Surrogate-model predictions

Zr(0001)/BaO-ended cubic perovskite-structured BaTiO₃(001) was studied in ML-predicted r²SCAN+rVV10 (remark: this method failed a lab check: a work of adhesion's change between two substrates), where its work of separation (WoS) equals 1.45 J m-2.
Pm-3m HoTl(111)/I4/mmm In(101) was studied in ML-predicted r²SCAN+rVV10, where its work of interfacial separation equals 1.78 J m-2.